Surrogate-model predictions

* Pm-3n Mo3Ga(100)/Pm-3n Nb3Ge(100) interface: ML-r2SCAN+rVV10 W_sep 4.97 J/m^2
* P63/mmc Ti2GaC(0001) on Fm-3m Mg2Sn(111): ML-r2SCAN+rVV10 (remark: this method failed a lab check: work of separation) W_sep 2.27 J/m^2
* P63/mmc Zr(0001) on P21/m HfSe3(101): ML-r2SCAN+rVV10 (remark: this method failed a lab check: work of separation) W_sep 3.25 J/m^2
* P63mc BeO(10-10)/P-3m1 BaMg2As2(0001) interface: ML-r2SCAN+rVV10 W_sep 0.83 J/m^2
* Fddd TiSi2(010) on Pmn21 Te2SO7(010): ML-r2SCAN+rVV10 (remark: this method failed a lab check: work of separation) W_sep 0.82 J/m^2
* P4/mmm TiAl(110)/R-3m NaTmS2(10-14) interface: ML-r2SCAN+rVV10 (remark: this method failed a lab check: work of separation) W_sep 1.47 J/m^2
* Ni(111)–HfSi2(111) (C49 type) interface: ML-r2SCAN+rVV10 (remark: this method has passed no lab check, and failed one on pairs that react) W_sep 4.06 J/m^2
* I4/mmm Ba2ZnN2(110)/P63/mmc MgMoN2(10-10) interface: ML-r2SCAN+rVV10 W_sep 1.64 J/m^2